Surrogate-model predictions

## TiN(100)–single-layer MoS2 interface
ML-r2SCAN+rVV10 with HSE06 band edges results
remark: this method failed a lab check
E_c − E_F at the interface: 0.13 eV

## SrCu3As2(10-10) surface (P-3m1, #164)
ML-r²SCAN results
surface energy γ: 0.79 J/m²